Machine-learning estimates for possibly hypothetical materials:

We ran ML-r²SCAN+rVV10 on amorphous La0.38Hf0.22Sr0.21Si0.19O0.938N0.441 (remark: a learned potential made the glass) and found that its density is 6.06 g/cm^3.

We ran ML-GW (G₀W₀@HSE06) on Sc3Zn7B7As8S10 [R3m] and found that its predicted band gap Eg is 1.60 eV.

When Cu3Y3Zn [C2/m] is calculated with ML-DFT-r2SCAN, the heat of formation is -0.26 eV per atom.

When Zr5CuP3 [P63/mcm] is calculated with ML-DFT-r2SCAN, the bulk elastic modulus is 150 GPa.

We ran ML-r²SCAN+U+rVV10 on BiNaNi2O4 [P2_1/m] and found that its G is 52 GPa.

When BCu2Se4V [I-4] is calculated with ML-r²SCAN, averaged at 300 K, over all directions, the ⟨mh*⟩ is 1.25 m_e.

When the Li2O(110)–Pt3Sn(111) interface is calculated with ML-r²SCAN+rVV10 (remark: this method failed a lab check), the separation work is 1.21 J/m^2.

When P3V4 [P-1] is calculated with ML-DFT-r2SCAN, the predicted band gap Eg is 0.00 eV.